Rough figures, taken from calculations and perturbed at random

crystal	space group	case	theory	remark	result
4H-SiC	-	F on C's site next to P on C's site	approximate HSE06	F_C–P_C(+4) may not be converged	E(+4/+2) − E_VBM 0.26 eV
monoclinic HfO2	-	single Sr atom replacing Hf and an interstitial H atom side by side	approximate HSE06	the host may rearrange around Sr_Hf–H_i(+1)	ε(+1/-1) referenced to the valence band edge 0.83 eV
HfZrO4	Pc	tungsten atom occupying a hafnium site, an ordered alloy	approximate HSE06	-	transition level for +1/0 relative to the VBM 3.48 eV
cubic Y2O3	Ia-3	Hf on Y's site next to interstitial H	approximate HSE06	at or just beyond a band edge in HSE06	-1/-2 level relative to the VBM 5.71 eV